Crystal & Symmetry & Functional & Result \\
\hline
Sc4Al2Pd & R-3m & ML-r²SCAN & rms electron group velocity at E$_F$ 2.7 ×10⁵ m/s \\
Ti$_2$Fe$_3$Os$_3$ & Pmmm & ML-r²SCAN & volume magnetization μ$_{0M}$ 0.56 T \\